Machine-learning estimates, not calculations

ML-predicted r2SCAN+rVV10 gives rhombohedral MgTiO3(01-12) on cubic LaN(100) a work of separation per unit area of 2.7 J m-2.
ML-predicted r2SCAN+rVV10 predicts that NaCl-type InTe(110) on NaCl-type LiI(110) (remark: this method failed a lab check: work of separation) has a work of separation per unit area of 0.56 J m-2.
ML-predicted r2SCAN+rVV10 gives MAX-phase V2GaC(10-10) on monoclinic ZrS3(001) (remark: this method failed a lab check: work of separation) a work of separation per unit area of 0.82 J m-2.
ML-predicted r2SCAN+rVV10 predicts that F-43m AlAs(100) on R-3m Ba2NF(10-14) has a work of separation per unit area of 1.72 J m-2.
ML-predicted r2SCAN+rVV10 predicts that tetragonal TiSb2(101) on tetragonal Hf3Ge(100) has a work of separation per unit area of 2.9 J m-2.
ML-predicted r2SCAN+rVV10 gives the Tl(0001)–molybdenum disilicide-type WSi2(110) interface (remark: this method has passed no lab check, and failed one on pairs that react) an interface separation energy of 1.51 J m-2.
ML-predicted r2SCAN+rVV10 predicts that rutile-type IrO2(101) on tetragonal Pd4Se(100) has a work of separation per unit area of 2.12 J m-2.
ML-predicted r2SCAN+rVV10 gives Pm-3n V3Si(100) on Fd-3m Ge(111) (remark: this method failed a lab check: work of separation) a work of separation per unit area of 2.94 J m-2.